an ML model of the study of adsorption in HSE06 (starting from r2SCAN's structures) predicts that Ca5MgN(010) (Immm) has an OH adsorption energy (HSE06) of -2.5 eV.

ML-HSE06 + SOC gives In0.8125Al0.1875As/InAs on InP(110) (remark: this method failed a lab check) a valence band offset Ev(In0.8125Al0.1875As) − Ev(InAs) of -0.2 eV.

ML-r2SCAN meta-GGA gives MgWNi14 (P4/mmm) a formation enthalpy of 0.0 eV/atom.

ML-r2SCAN on a learned potential's paths gives Ge migration by the vacancy mechanism in ZrNbGe (I4/mmm) (path: the easiest) a migration barrier of 1.8 eV.

an ML model of a learned potential gives Ga–La–Nb–O glass (19.3 at.% Ga, 13.3 at.% La, 5.3 at.% Nb and 62.1 at.% O) a density (d) of 5.3 g cm⁻³.

ML-r2SCAN+rVV10 predicts that C12H13BiO4 (P2_1) has an estimated bandgap energy of 3.5 eV.

ML-r2SCAN meta-GGA predicts that kieserite (MgSO4·H2O) has an electron band mass of 0.5 m₀.

ML-r2SCAN+rVV10 predicts that C9H14CdBrO6 (C2/c) has an estimated bandgap energy of 4.0 eV.

ML-r2SCAN meta-GGA predicts that Ba3La3Ti4NbO18 (P1) has a compression modulus of 135 GPa.

ML-r2SCAN+rVV10 with HSE06 band edges gives the delafossite PtCoO2(0001)/tetragonal TlInSe2(110) contact (remark: this method failed a lab check) a ΦBn of -0.1 eV.

ML-HSE06 hybrid DFT predicts that As on the F site (As_F) in ordered Ba0.5Sr0.5MgAsF (P4/nmm) (remark: further charges may be stable) has an ε(1+/0) − Ev of 0.8 eV.

ML-r2SCAN meta-GGA predicts that Fe(OH)2·H2O (Cc) (remark: without LO-TO splitting) has a highest phonon wavenumber at q = 0 (without LO–TO splitting) of 3524 cm-1.

ML-r2SCAN meta-GGA predicts that crystalline Hf3Ta on amorphous ZrO2 (remark: a learned potential made the glass; this method failed a lab check) has a metal gate effective work function of 3.6 eV.

ML-r2SCAN meta-GGA predicts that Mn3Al6Co7Ir2Rh12 (Pm) has an estimated bandgap energy of 0.0 eV.

ML-r2SCAN meta-GGA predicts that SiO2/HfO2 (amorphous, oxide dipole layer with Ti/Ac = 75/25) (remark: a learned potential made the glass; this method failed a lab check; the HfO2 is largely crystalline) has a ΔVth of -0.24 V.

ML-r2SCAN meta-GGA predicts that La5Nb3Zn2Si6(100) (I4mm) has a work function φ of 3.5 eV.